# Approximate values from a learned model for possibly hypothetical materials (not first-principles results)

ML-r²SCAN predicts that paired Au-on-Zr and Zr-on-Au antisites in Au₃Zr₅ (P6₃/mcm) (charge: 0) has an energy required to interchange two atoms on nearby lattice sites of 1.43 eV.
ML-r2SCANh gives GeNb₂O₅S (Cc) (remark: without LO-TO splitting) a top zone-centre optical mode of 870 cm-1.
ML-r2SCANh predicts that ZrSiGe₂O₈ (C2) has a ΔHf of -2.58 eV per atom.
ML-r2SCAN with HSE06 band edges gives an O vacancy in strontium hafnate (SrHfO₃) (I4/mcm) (at the chemical potential limit most favorable to the defect) (remark: further charges may be stable) a formation energy with the Fermi level at midgap of -1.12 eV.
ML-r2SCAN+rVV10 gives amorphous Hf66Ge34 oxide (remark: a learned potential made the glass) a density ρ of 7.62 g cm⁻³.
ML-r2SCAN+rVV10 predicts that melt-quenched amorphous ZrO₂-SiO₂-P₂O₅ (40.7 mol% SiO₂ and 13 mol% P₂O₅, balance ZrO₂) (remark: a learned potential made the glass) has a Young's modulus of 75 GPa.
ML-r²SCAN predicts that V₈Ga₃As₃PtRh (P3̄m1) has an estimated electronic band gap of 0.00 eV.
ML-r2SCAN with HSE06 band edges predicts that Au vacancy in NiCa4Au2O8 (I4/mmm) (in the growth that favours it most) (remark: further charges may be stable) has a formation energy with the Fermi level at midgap of 3.46 eV.